Neural-network predictions for possibly hypothetical materials:

Within ML-r2SCAN+rVV10, orthorhombic SrAg2SiSe4 (100) (space group I222) is found to have a surface energy of 0.42 J/m^2.

Within an ML model of a dielectric-dependent hybrid with spin–orbit coupling, Ca0.5Ba0.5TiO3/SrTiO3 (substrate: SrHf0.5Ti0.5O3(001)) (remark: this method failed a lab check) is found to have a valence-band offset (Ba0.5Ca0.5TiO3 minus SrTiO3) of -0.10 eV.

Within ML-r2SCAN with HSE06 band edges, AuGa2 on Si(111) (remark: this method failed a lab check) is found to have a barrier height Φ_Bn of 0.74 eV.

Al on Ge's site in GeSi3 (space group P-4m2) was studied in ML-r2SCAN with HSE06 band edges (remark: further charges may be stable), where its acceptor level (−1/0) above E_v equals 0.02 eV.

The Cl(O) defect in orthorhombic ScAsO4 (space group Pnc2) was studied in ML-r2SCAN with HSE06 band edges (remark: further charges may be stable), where its donor level (0/+1) above E_v equals 3.88 eV.

Within ML-HSE06 hybrid DFT, monoclinic Na2PdTe3O12 (space group C2/m) is found to have an ε_∞ of 3.90.

Zn0.5Hg0.5S/In0.125Al0.75Ga0.125As0.625Sb0.375 (substrate: GaAs(001)) was studied in ML-HSE06 with spin–orbit coupling (remark: this method failed a lab check), where its conduction-band offset (In0.125Al0.75Ga0.125As0.625Sb0.375 minus Hg0.5Zn0.5S) equals 0.91 eV.

Within ML-r2SCAN+rVV10, monoclinic Nd5Ga2 (space group C2/c) (remark: 4f levels left out) is found to have an estimated E_g of 0.00 eV.

tetragonal Hf2TaSiH (space group I4_1md) was studied in ML-r2SCAN meta-GGA, where its E_f equals -0.59 eV per atom.

hexagonal Sr2NaMg2P3 (space group P6_3/mmc) was studied in ML-r2SCAN meta-GGA, where its G equals 35.9 GPa.

monoclinic U3Nb3Cr4O20 (space group Pc) was studied in ML-r2SCAN+U, where its estimated E_g equals 0.84 eV.

tetragonal Ni3NbZn4 (space group P4/mmm) was studied in ML-r2SCAN meta-GGA, where its incompressibility equals 161 GPa.

Within ML-r2SCAN meta-GGA, IrTe2 on Si(001), with segregated N is found to have a specific interface energy γ_i of 0.40 J/m^2.

The Pt(Zn) defect in monoclinic CaZn3O4 (space group Cm) was studied in ML-HSE06 hybrid DFT (remark: further charges may be stable), where its donor level (0/+1) above E_v equals 1.45 eV.

Within ML-r2SCAN+rVV10, ML GeS supported on Pb(100) is found to have a work per unit area to rigidly separate the interface of 0.42 J/m^2.

Within ML-r2SCAN meta-GGA, monoclinic ordered K1.5Na0.5ThO3 (space group C2/c) is found to have an incompressibility of 62 GPa.